## Fe$_{3}$Pt$_{4}$Al (P4/mmm)
ML-r2SCAN results
room-temperature resistivity: 8.7 μΩ cm

## RhGe (C2/m)
ML-r2SCAN results
room-temperature resistivity: 30.4 μΩ cm

## Ca2Ni2Ge (P4/nbm)
ML-r2SCAN results
room-temperature resistivity: 33.5 μΩ cm

## YMg$_{3}$Zr$_{2}$ScNi$_{4}$ (Pmmm)
ML-PBEsol results
room-temperature resistivity: 41.5 μΩ cm

## LuTaNb$_{3}$NiC$_{3}$ (R-3m)
ML-r2SCAN results
room-temperature resistivity: 55 μΩ cm

## BaRaLi2 (Fd-3m)
ML-r2SCAN results
room-temperature resistivity: 59 μΩ cm

## TaTe$_{2}$ (I4/mmm)
ML-r2SCAN results
room-temperature resistivity: 75 μΩ cm

## SrIrP (P2$_{1}$3)
ML-r2SCAN results
room-temperature resistivity: 43.1 μΩ cm